Output of a DFT surrogate for possibly hypothetical materials:

We ran ML-r²SCAN+rVV10 with HSE06 band edges on a Re_Mo center in MoTe2 in P6_3/mmc, hexagonal (growth conditions giving the lowest defect formation energy) (remark: further charges may be stable) and found that its formation energy with Fermi level in mid gap is 0.71 eV.
We ran ML-r²SCAN with HSE06 band edges on interstitial Ga in AgGaS2 in I-42d (in the growth that favours it most) (remark: further charges may be stable) and found that its formation energy with Fermi level in mid gap is 2.45 eV.
When a Cl_Co center in Sc7CoCl12 in R-3, rhombohedral (growth conditions giving the lowest defect formation energy) is calculated with ML-r²SCAN with HSE06 band edges (remark: further charges may be stable), the formation energy with Fermi level in mid gap is 0.73 eV.
We ran ML-r²SCAN with HSE06 band edges on a F_S center in Sc2O2S in P6_3/mmc, hexagonal (growth conditions giving the lowest defect formation energy) (remark: further charges may be stable) and found that its formation energy with Fermi level in mid gap is 0.02 eV.
We ran ML-r²SCAN+rVV10 with HSE06 band edges on Te vacancy in Ag2CdGeTe4 in I-42m (in the growth that favours it most) (remark: further charges may be stable) and found that its formation energy with Fermi level in mid gap is 1.72 eV.
When a Tb_Ba center in Ba2Si5N8 in Pmn2_1, orthorhombic (growth conditions giving the lowest defect formation energy) is calculated with ML-r²SCAN with HSE06 band edges (remark: further charges may be stable), the formation energy with Fermi level in mid gap is 0.45 eV.
We ran an ML model of the study of a defect (r²SCAN, against HSE06's band edges) on an Al_Mo center in Mo3Y2O12 in Pba2, orthorhombic (remark: further charges may be stable) and found that its defect's formation energy in mid-gap, under the growth that favours it is 4.87 eV.
When S on As's site in CaBeAlSiAs in P3m1 (in the growth that favours it most) is calculated with ML-r²SCAN+rVV10 with HSE06 band edges (remark: further charges may be stable), the formation energy with Fermi level in mid gap is 1.19 eV.
We ran ML-r²SCAN with HSE06 band edges on a V_Nb center in NbRbO3 in Amm2, orthorhombic (growth conditions giving the lowest defect formation energy) (remark: further charges may be stable) and found that its formation energy with Fermi level in mid gap is 3.76 eV.
We ran ML-r²SCAN+rVV10 with HSE06 band edges on Te vacancy in CuAlTeS in Cc (in the growth that favours it most) (remark: further charges may be stable) and found that its formation energy with Fermi level in mid gap is 2.69 eV.
We ran ML-r²SCAN with HSE06 band edges on a Si_Sb center in CdCaLi2Sb2 in Pmc2_1, orthorhombic (growth conditions giving the lowest defect formation energy) (remark: further charges may be stable) and found that its formation energy with Fermi level in mid gap is 0.52 eV.
When a Ba_Y center in Y2SrSi3O10 in P-1, triclinic (growth conditions giving the lowest defect formation energy) is calculated with ML-r²SCAN with HSE06 band edges (remark: further charges may be stable), the formation energy with Fermi level in mid gap is 0.69 eV.
When a Cu_i center in ordered Mg0.5Zn0.5S in P-4m2, tetragonal (growth conditions giving the lowest defect formation energy) is calculated with ML-r²SCAN with HSE06 band edges (remark: further charges may be stable), the formation energy with Fermi level in mid gap is 1.27 eV.
When a V_Te center in NpY2Cs3Te6 in Pm, monoclinic is calculated with an ML model of the study of a defect (r²SCAN, against HSE06's band edges) (remark: further charges may be stable), the defect's formation energy in mid-gap, under the growth that favours it is 0.82 eV.
We ran an ML model of the study of a defect (r²SCAN, against HSE06's band edges) on a S_i center in ZrCa2CN4 in Pc, monoclinic (remark: further charges may be stable) and found that its defect's formation energy in mid-gap, under the growth that favours it is 3.59 eV.
When a V_Ta center in TaCs2Te2SeN in R3m, rhombohedral (growth conditions giving the lowest defect formation energy) is calculated with ML-r²SCAN+rVV10 with HSE06 band edges (remark: further charges may be stable), the formation energy with Fermi level in mid gap is 2.58 eV.